Machine-learning estimates, not calculations

## HfO2, interstitial Pd atoms in the +1 charge state, polar orthorhombic
ML-predicted r2SCAN results
migration barrier: 1.73 eV

## germanium, Zn_Ge-Zn_Ge pair
surrogate HSE06 results
remark: shallow levels aren't counted
ε(-3/-4) referenced to the valence band edge: 0.7 eV

## Ga2O3 (C2/m), Cu on the Ga site paired with a Ga vacancy, q = -5, β-phase
ML-HSE06 results
migration barrier: 1.8 eV

## zinc-blende GaP (F-43m), nearest-neighbour configuration of the V_Ga defect and interstitial Be
surrogate HSE06 results
remark: shallow levels aren't counted
0/-1 level relative to the VBM: 0.24 eV

## α-Al2O3, Ti substituting for Al as a nearest neighbour of C at an interstitial site
ML-predicted HSE06 results
stabilization energy of the pair in Ti_Al(+1) + C_i(+2) → Ti_Al–C_i(+3): -0.48 eV

## α-quartz SiO2 (P3221), Al at a Si site next to a Sc atom occupying a Si site
estimated HSE06 results
binding energy with pair and constituents neutral: 0.74 eV

## wurtzite AlN, interstitial N atom paired with a single Al vacancy at nearest-neighbour distance
ML-HSE06 results
complex binding energy, v_Al(-1) + N_i(+1) → v_Al–N_i(0): 4.18 eV

## h-BN, Cl_N-In_B complex
surrogate HSE06 results
remark: shallow levels aren't counted
(0/-1) level measured from the valence band maximum: 4.52 eV

## zinc-blende InP, +1 state of the interstitial Ru atom
ML-estimated HSE06 results
migration barrier: 0.92 eV

## bulk 2H-MoS2, nearest-neighbor pair of oxygen substituting for sulfur and beryllium substituting for molybdenum
estimated HSE06 results
remark: shallow levels aren't counted
(-2/-3) level measured from the valence band maximum: 1.12 eV

## alpha-SnO, N on O's site next to interstitial Cu
ML-estimated HSE06 results
pair binding energy at total charge 0: 0.55 eV

## silicon, single Co interstitial as a nearest neighbour of a vacancy on the Si sublattice
estimated HSE06 results
remark: shallow levels aren't counted
transition level below conduction band (0/-1): 0.46 eV

## zinc-blende Si0.5Ge0.5 (F-43m), nickel on the germanium site adjacent to vanadium on the germanium site, an ordered alloy
ML-predicted HSE06 results
remark: shallow levels aren't counted
acceptor level (0/-) above E_v: 0.55 eV

## CdTe (F-43m), vanadium migration by the interstitial mechanism, zinc-blende, charge +2
estimated DFT (r2SCAN) results
migration barrier: 0.97 eV

## monoclinic ZrO2, Se replacing an O atom paired with Si replacing a Zr atom
ML-estimated HSE06 results
remark: shallow levels aren't counted
thermodynamic charge transition level (+2/0) from the valence band: 1.8 eV

## wurtzite GaN, first-neighbour pair formed by one Y atom in place of a host Ga atom and Nb at a site normally held by Ga
estimated HSE06 results
binding energy (positive if they attract) (Nb_Ga(+2) + Y_Ga(0) → Nb_Ga–Y_Ga(+2)): 0.23 eV

## HfZrO4 (Pc), F on O's site next to Ta on Zr's site, an ordered alloy
ML-HSE06 results
binding energy of the 0 complex: 0.22 eV

## fluorite CaF2, Li_Ca-Na_Ca pair
ML-HSE06 results
remark: shallow levels aren't counted
thermodynamic -1/-2 level above the valence band: 1.98 eV

## AlAs (F-43m), interstitially diffusing Ge in charge state +4, zinc-blende
ML-predicted r2SCAN results
diffusion barrier: 2.01 eV

## rutile SnO2 (P42/mnm), Ta_Sn substitutional defect and the Ni_i defect side by side
ML-estimated HSE06 results
remark: shallow levels aren't counted
charge transition level (+3/+2) below the conduction band minimum: 1.26 eV

## wurtzite BeO (P63mc), Fe in place of one Be atom beside a C_O substitution
ML-predicted HSE06 results
binding energy (positive if they attract) (C_O(-1) + Fe_Be(0) → C_O–Fe_Be(-1)): 2.35 eV

## hafnon, HfSiO4, Sn at a site normally held by Hf directly beside substitutional Mg on the Si site
ML-HSE06 results
remark: shallow levels aren't counted
energy of the +2/+1 transition above the valence band top: 0.08 eV

## Sc2O3, S substituting O and migrating via a O vacancy [0], bixbyite
estimated r2SCAN results
migration barrier: 3.07 eV

## hexagonal GeO2, complex of substitutional Ca on the Ge sublattice and a Na_i interstitial
surrogate HSE06 results
equilibrium binding energy at the host's own trapped hole's level: -0.62 eV

## diamond, C at an interstitial site as a nearest neighbour of Si on the C sublattice
estimated HSE06 results
remark: shallow levels aren't counted
transition level above valence band (-1/-2): 4.59 eV

## La2O3 (P-3m1), I migration by the interstitial mechanism, hexagonal, charge -1
ML-predicted r2SCAN results
migration barrier: 0.88 eV

## CuAu-I ordered InGaAs2 (P-4m2), Al on the In site paired with an extra, interstitial Ni atom, an ordered alloy
surrogate HSE06 results
reaction energy gain for Al_In(0) + Ni_i(+2) → Al_In–Ni_i(+2): -0.01 eV

## β-Si3N4 (P63/m), substitutional yttrium on the silicon sublattice next to a hydrogen interstitial
ML-predicted HSE06 results
remark: shallow levels aren't counted
+1/0 thermodynamic level (from VBM): 0.13 eV

## Cu2O (Pn-3m), Ga migration by the interstitial mechanism, cuprite, charge +1
estimated r2SCAN results
migration energy: 0.41 eV

## TiO2 (I41/amd), Cr migration by the interstitial mechanism, anatase, charge +6
estimated r2SCAN results
long-range migration barrier: 1.88 eV

## cubic BAs (F-43m), complex of aluminum in place of one boron atom and a potassium atom occupying a boron site
surrogate HSE06 results
association energy for Al_B(0) + K_B(-1) → Al_B–K_B(-1): 0.21 eV

## 3C-SiC (F-43m), Au_C substitutional defect next to an extra H atom between lattice sites
ML-HSE06 results
remark: shallow levels aren't counted
transition level for +2/+1 relative to the VBM: 0.21 eV